compound	space group	case	method	remark	result
Ga5Ta2	P4/mbm	-	ML-r2SCAN meta-GGA	-	E_f -0.17 eV/atom
n = 2 Ruddlesden–Popper Hf2Ba3S7	-	-	ML-r2SCAN+rVV10	-	E_f -2.21 eV/atom
Ga4Co3Fe(001) slab	P4/mmm	-	ML-r2SCAN meta-GGA	-	work function 4.23 eV
Te4GeSe5	I4	-	ML-r2SCAN+rVV10	without LO-TO splitting	highest Γ-point phonon frequency 204 cm^-1
BaB2C2	I4/mcm	-	ML-r2SCAN meta-GGA	-	hole effective mass mh* 0.60 m0
ML MoSSe (Se side down)/Nb (100)	-	-	ML-r2SCAN+rVV10 with HSE06 band edges	this method failed a lab check	Ec − EF at the interface 0.82 eV
Ag7AuP8O28	C2	-	ML-HSE06 hybrid DFT	-	predicted band gap 1.14 eV
Ti5Cr5B4P2Pd	Amm2	-	ML-DFT (PBEsol)	-	E_f -0.76 eV/atom
trigonal Ti2O (01-11) on top of cubic KTaO3 (110)	-	-	ML-r2SCAN+rVV10 with HSE06 band edges	this method failed a lab check	Ec − EF at the interface -0.27 eV
amorphous Fe–Co–Y–Si alloy (34 at.% Fe, 31 at.% Co, 12 at.% Y and 23 at.% Si)	-	-	ML-r2SCAN meta-GGA	a learned potential made the glass	formation energy -0.19 eV/atom
huntite-type SmFe3B4O12	-	-	ML-HSE06 hybrid DFT	-	ε_inf 3.88
amorphous Si48B45La7 oxynitride with 41% N	-	-	ML-r2SCAN meta-GGA	a learned potential made the glass	total dielectric constant (electronic + ionic) 6.34
Zn2Cu3Si(10-14) slab	P6_3/mmc	-	ML-r2SCAN meta-GGA	-	work function 4.54 eV
bilayer Cr2Ge2O5(OH)4 (space group 1)	-	-	ML-r2SCAN+rVV10	this method failed a lab check	work of separation W_sep 0.609 J/m^2
Ti4AlCa4Ge7O28	P1	-	ML-HSE06 hybrid DFT	-	predicted band gap 1.93 eV
Pm-3m Pd3Sn(111) on Pm-3m SrTiO3(100)	-	-	ML-r2SCAN+rVV10	this method failed a lab check	W_sep 1.11 J/m^2
RbVW2O9	Cmm2	-	ML-HSE06 hybrid DFT	-	predicted band gap 3.03 eV
HfC in contact with AlGaN2 (10-10)	-	-	ML-r2SCAN with HSE06 band edges	this method failed a lab check	Ec − EF at the interface 1.62 eV
Mg3Nd7	P6_3mc	-	ML-r2SCAN meta-GGA	-	ħω_p 1.64 eV
RhMgF6	R-3	migration of the F vacancy, ion charge: -1, path: the easiest	ML-HSE06 on a learned potential's paths	-	barrier height for migration 0.64 eV
Au4CuZnSr6	Cm	-	ML-r2SCAN+rVV10	-	E_f -0.54 eV/atom
Ge0.9375Sn0.0625/Si0.03125Ge0.96875 on Ge(110)	-	-	ML-HSE06 + spin-orbit coupling	this method failed a lab check	conduction band offset of Si0.03125Ge0.96875 with respect to Ge0.9375Sn0.0625 0.07 eV
NiCr6Ge(11-20) slab	R-3m	-	ML-r2SCAN meta-GGA	-	surface energy 2.02 J/m^2
Cr2PuTmKO10	Imma	-	ML-r2SCAN meta-GGA	-	E_f -2.60 eV/atom